ML-r²SCAN+rVV10 gives a (20-25)-oriented surface of Sr3V2S8 in R-3m, no. 166 an ionization potential of 5.60 eV.

ML-r2SCAN gives the (11-21) surface of Ba2Cu6As3 in P-62m a workfunction of 3.37 eV.

ML-r2SCAN predicts that CsBrO4 in I41/amd (remark: without LO-TO splitting) has a highest phonon wavenumber at q = 0 (without LO–TO splitting) of 926 cm⁻¹.

ML-r2SCAN gives amorphous Ag35W8Se37Te20 (remark: a learned potential made the glass) a total dielectric constant (electronic + ionic) of 22.1.